A machine-learned model estimated all of the following values to approximate the stated functional; they are not calculations or measurements. Some random noise has been added.

For Pd on Zr's site next to Zn on Zr's site in ZrSiO4 (I41/amd), the binding energy (positive if they attract) (between neutral defects) at the estimated HSE06 level of theory is about 0.85 eV.
As for a Cu interstitial defect paired with a Se dopant on a Te site (Cu_i–Se_Te) in zinc-blende cadmium telluride (F-43m), the binding energy (positive if they attract) (between neutral defects) with estimated HSE06 comes out at about 0.0 eV.
Question: For a Co interstitial defect paired with a H interstitial defect in wurtzite gallium mononitride, what is the E_bind (energy released on pairing) for neutral pair from neutral constituents in estimated HSE06? Answer: 1.8 eV.
Estimated association energy (energy released on pairing) for neutral pair from neutral constituents for the Hf–Hf complex (Hf_Cd–Hf_i) in cubic cadmium telluride (estimated HSE06): about 0.90 eV.
According to estimated HSE06, the pair binding energy (energy of the isolated neutral defects minus that of the neutral pair) for a single S vacancy next to a single As atom replacing S in 1L tungsten disulfide equals 1.0 eV.
Question: For Bi on Te's site next to Ge on Zn's site in ZnTe (F-43m), what is the binding energy Eb (neutral defects, energy cost of separating the pair) in estimated HSE06? Answer: about 2.17 eV.
The estimated HSE06 number for the binding energy of the complex (> 0 is attractive) for neutral pair from neutral constituents of yttrium incorporated on the strontium sublattice neighboring palladium incorporated on the strontium sublattice (Y_Sr–Pd_Sr) in tetragonal STO is about 0.9 eV.
The estimated HSE06 result for the binding energy (separated minus paired, all defects neutral) of an adsorbed Fe atom as a nearest neighbour of one P atom in place of a host Se atom in 1L molybdenum diselenide is about 1.55 eV.
The predicted E_b (positive if bound) for neutral defects for interstitial Al next to interstitial Co in BN (F-43m), using estimated HSE06, is 3.44 eV.
With exchange and correlation described by estimated HSE06, the binding energy for neutral pair from neutral constituents (energy released on pairing) for interstitial B next to interstitial Na in beta-Si3N4 (P63/m) is 1.25 eV.
If you need the Eb (positive means attraction) for neutral defects for P on B's site next to Re on B's site in h-BN (P63/mmc), estimated HSE06 gives about 2.02 eV.
Estimated HSE06 puts the Eb for neutral defects (positive if bound) for the manganese-tantalum pair (Mn_Sn–Ta_i) in rutile stannic oxide (P42/mnm, #136) at about 3.8 eV.
